{"formula": "V", "sg": "Pm3̄n", "case": "dilute Pt impurity", "xc": "ML-DFT-r2SCAN", "solution energy relative to the elemental solute [eV]": -2.3}